Estimates for ideal, clean interfaces

At the ML-estimated r2SCAN+rVV10 level, Pm-3m ScPt(111) on Pnma SrRuO3(010) shows a W_sep of 4.64 J/m^2.